ML-r2SCAN+rVV10 predicts that amorphous Zr44Hf34Ti22 oxide (remark: a learned potential made the glass) has a density of 6.57 g/cc.

ML-r2SCAN+rVV10 predicts that a-Ge20P16Se64 (remark: a learned potential made the glass) has a density of 3.92 g/cc.

ML-r2SCAN meta-GGA gives a-Zr36Si40P24 (remark: a learned potential made the glass) a density of 4.93 g/cc.

ML-r2SCAN meta-GGA predicts that amorphous Mg27B66Mo7 (remark: a learned potential made the glass) has a density of 3.76 g/cc.

ML-r2SCAN+rVV10 predicts that a-Si0.92La0.08O1.425N0.356 (remark: a learned potential made the glass) has a density of 2.82 g/cc.

ML-r2SCAN+rVV10 predicts that a-B0.56Hf0.41Sc0.03O0.783N0.615 (remark: a learned potential made the glass) has a density of 6.02 g/cc.

ML-r2SCAN meta-GGA predicts that Ca84Hf16 metallic glass (remark: a learned potential made the glass) has a density of 2.35 g/cc.

ML-r2SCAN+rVV10 predicts that amorphous 46BaO–39HfO2–15TiO2 (mol%) (remark: a learned potential made the glass) has a density of 6.40 g/cc.

ML-r2SCAN+rVV10 predicts that amorphous In47Zn22Ga19Ge12 oxide (remark: a learned potential made the glass) has a density of 6.05 g/cc.

ML-r2SCAN+rVV10 gives amorphous 82Al2O3–18Ga2O3 (mol%) (remark: a learned potential made the glass) a density of 3.57 g/cc.

ML-r2SCAN+rVV10 predicts that a-Zr0.63Al0.3Ge0.07O0.794N0.704 (remark: a learned potential made the glass) has a density of 4.95 g/cc.

ML-r2SCAN+rVV10 gives amorphous 29.9Y2O3–48.1SrO–22.1HfO2 (mol%) (remark: a learned potential made the glass) a density of 5.53 g/cc.